Surrogate-model predictions

Ag(001) on V2C(111) (ζ-Fe2N structure); ML-estimated r2SCAN+rVV10 (remark: this method has passed no lab check, and failed one on pairs that react); interfacial work of separation: 2.45 J/m^2
hexagonal MoN(101̄1) deposited on tetragonal Mo₂B(101); ML-estimated r2SCAN+rVV10; interfacial work of separation: 4.9 J/m^2
P21/m Ir4Si5(001) on I-42d CdGeAs2(100); ML-estimated r2SCAN+rVV10 (remark: this method failed a lab check: work of separation); interfacial work of separation: 2 J/m^2
CsCl-type VTc(111) deposited on tetragonal ZrSiSe(001); ML-estimated r2SCAN+rVV10; interfacial work of separation: 2.05 J/m^2
hexagonal KSnAs(101̄0) deposited on anti-K2NiF4-type Ca₄P₂O(101); ML-estimated r2SCAN+rVV10; interfacial work of separation: 0.85 J/m^2
cubic CoAl(100) deposited on cubic ScAl₃(110); ML-estimated r2SCAN+rVV10; interfacial work of separation: 5.44 J/m^2
cubic SrPd₂(110) deposited on TaN(101̄1) (P6̄2m); ML-estimated r2SCAN+rVV10; interfacial work of separation: 2.52 J/m^2
spinel MgSc₂S₄(100) deposited on monoclinic Ga₄GeO₈(201̄); ML-estimated r2SCAN+rVV10; interfacial work of separation: 1.45 J/m^2
cubic HfC(100) deposited on orthorhombic Fe₃Al₂Si₄(021); ML-estimated r2SCAN+rVV10; interfacial work of separation: 2.62 J/m^2
α-V₃S(101) deposited on orthorhombic Nb₂C(100); ML-estimated r2SCAN+rVV10; interfacial work of separation: 4.27 J/m^2
I-4 Zr3Te(101) on Pm-3m Ti3AlN(110); ML-estimated r2SCAN+rVV10; interfacial work of separation: 3.02 J/m^2
TaN(101̄1) (P6̄m2) deposited on rhombohedral InF₃(011̄2); ML-estimated r2SCAN+rVV10 (remark: this method failed a lab check: work of separation); interfacial work of separation: 3.07 J/m^2
C15 PrPt₂(100) deposited on cubic RbBr(100); ML-estimated r2SCAN+rVV10 (remark: this method failed a lab check: work of separation); interfacial work of separation: 0.54 J/m^2
Mo(110)/TeO₂(101) (paratellurite type); ML-estimated r2SCAN+rVV10 (remark: this method failed a lab check: a work of adhesion's change between two substrates); interfacial work of separation: 2.96 J/m^2
CsCl-type TiRe(100) deposited on orthorhombic MoP₂(010); ML-estimated r2SCAN+rVV10; interfacial work of separation: 4.69 J/m^2
P63/mcm Zr5Si3(10-11) on Im-3m Ta(110); ML-estimated r2SCAN+rVV10; interfacial work of separation: 3.81 J/m^2
Fd-3m LiZn(111) on Pnma Ni2Ge(101); ML-estimated r2SCAN+rVV10; interfacial work of separation: 2.01 J/m^2
α-Ta(110) deposited on cubic antiperovskite Sr₃BiN(110); ML-estimated r2SCAN+rVV10 (remark: this method failed a lab check: work of separation); interfacial work of separation: 0.95 J/m^2
CrSi2-type TaGe₂(0001) deposited on orthorhombic NbB(001); ML-estimated r2SCAN+rVV10; interfacial work of separation: 3.93 J/m^2
Cmmm Nb5B6(010) on I41md TaAs(101); ML-estimated r2SCAN+rVV10; interfacial work of separation: 3.93 J/m^2
A15 Cr₃Si(110) deposited on orthorhombic TiSi(001); ML-estimated r2SCAN+rVV10; interfacial work of separation: 4.57 J/m^2
hexagonal Nb₅N₆(0001) deposited on trigonal Pr₂O₂S(0001); ML-estimated r2SCAN+rVV10 (remark: this method failed a lab check: work of separation); interfacial work of separation: 1.45 J/m^2
P-421m BaSe3(001) on R-3c LaAlO3(01-12); ML-estimated r2SCAN+rVV10; interfacial work of separation: 0.49 J/m^2
rhombohedral Sb(0001) deposited on α-Li₃N(112̄0); ML-estimated r2SCAN+rVV10 (remark: this method failed a lab check: work of separation); interfacial work of separation: 0.82 J/m^2